Y6MgAl3In3Ga9 [P3] by ML-r²SCAN => formation enthalpy with spin-orbit coupling -0.55 eV atom⁻¹